Rough figures, taken from calculations and perturbed at random.

When Si migration by the vacancy mechanism in W (Im-3m, bcc, on W's site, paired with a vacancy of W) is treated with approximate DFT (r2SCAN), the barrier to long-range migration in three dimensions is about 2.90 eV.
Within approximate r²SCAN+rVV10 with HSE06 band edges, the conduction-band offset (Ga2O3 minus C) for a monoclinic Ga2O3(100)/cubic C(111) stack comes to -2.94 eV.
When a LaOBr/In2Se3-oct heterobilayer is treated with approximate r²SCAN+rVV10 with HSE06 band edges, the conduction-band offset (LaOBr minus In2Se3-oct) is 3.69 eV.
This section concerns Sb in place of As at the interface of Al0.5Ga0.5As on GaAs(001) (1.56×10¹⁴ per cm²), whose interface segregation energy with respect to a bulk-like site in Al0.5Ga0.5As in approximate hybrid DFT (HSE06) is -0.13 eV.
Based on approximate HSE06+SOC, the valence-band offset (In0.3125Al0.6875As0.25Sb0.75 minus AlSb) for In0.3125Al0.6875As0.25Sb0.75/AlSb on AlSb(001) is estimated at -0.01 eV.
The value we adopt for the approximate LDA (Quantum ESPRESSO, on a learned potential's structure, mesh ang: 31) segregation energy per defect of a Σ3(112) Mo GB with S inserted in cavity 1 is about -1.21 eV.
